Q: What does ML-DFT-r2SCAN give for tetragonal La2Ga10Fe2Ni7Pt8 (P4/mmm)?
A: The small-sphere absorption in water over the 700–1350 nm range is 4.88 μm²/μm³.